# Output of a DFT surrogate

a-La0.9Ga0.1O1.5 in contact with 4H-SiC
functional: ML-r2SCAN with hybrid band edges
remark: a learned potential made the glass; this method failed a lab check
CBO (insulator relative to the semiconductor): 0.17 eV

amorphous Al0.9Zr0.1O1.55 on GaN
functional: ML-r2SCAN with hybrid band edges
remark: a learned potential made the glass; this method failed a lab check
CBO (insulator relative to the semiconductor): 2.57 eV